Surrogate-model predictions for real and hypothetical materials.

Al2C2Cr3Fe (space group P3m1, no. 156) was studied in ML-r²SCAN, where its v_m equals 5.28 km s⁻¹.